Surrogate-model predictions

{"formula": "Pnnm Ti2Se(100) on P6222 NbSi2(10-10)", "xc": "surrogate r2SCAN+rVV10", "ideal work of separation [J/m^2]": 3.44}
{"formula": "Pnnm CrB4(101) on Pm-3m VRh3(100)", "xc": "surrogate r2SCAN+rVV10", "ideal work of separation [J/m^2]": 5.11}
{"formula": "cubic BaZrO₃(110)/half-Heusler TaRuSb(110) junction", "xc": "surrogate r2SCAN+rVV10", "ideal work of separation [J/m^2]": 2.42}
{"formula": "L12 VIr₃(110)/rhombohedral SnSb₂Te₄(0001) junction", "xc": "surrogate r2SCAN+rVV10", "remark": "this method failed a lab check: work of separation", "ideal work of separation [J/m^2]": 2.46}
{"formula": "hexagonal Zn(0001)/cubic SrF₂(110) junction", "xc": "surrogate r2SCAN+rVV10", "remark": "this method failed a lab check: work of separation", "ideal work of separation [J/m^2]": 0.37}
{"formula": "P-3m1 Ni2In3(01-11) on F-43m CdTe(100)", "xc": "surrogate r2SCAN+rVV10", "remark": "this method failed a lab check: work of separation", "ideal work of separation [J/m^2]": 0.93}
{"formula": "orthorhombic NiSi(011)/rhombohedral ScAlCO(011̄2) junction", "xc": "surrogate r2SCAN+rVV10", "remark": "this method failed a lab check: work of separation", "ideal work of separation [J/m^2]": 1.73}
{"formula": "hexagonal NbB₂(0001)/zinc-blende ZnTe(111)B junction", "xc": "surrogate r2SCAN+rVV10", "remark": "this method failed a lab check: work of separation", "ideal work of separation [J/m^2]": 2.45}
{"formula": "B₂₇-TiB(001)/tetragonal AgInS₂(101) junction", "xc": "surrogate r2SCAN+rVV10", "remark": "this method failed a lab check: work of separation", "ideal work of separation [J/m^2]": 2.55}
{"formula": "P63mc ZnO(10-10) on Fm-3m ScN(100)", "xc": "surrogate r2SCAN+rVV10", "ideal work of separation [J/m^2]": 1.42}
{"formula": "cubic HoTe(100)/cubic PbSe(110) junction", "xc": "surrogate r2SCAN+rVV10", "remark": "this method failed a lab check: work of separation", "ideal work of separation [J/m^2]": 0.85}
{"formula": "NaTl-type LiGa(111)/hexagonal SrAgP(101̄2) junction", "xc": "surrogate r2SCAN+rVV10", "remark": "this method failed a lab check: work of separation", "ideal work of separation [J/m^2]": 1.06}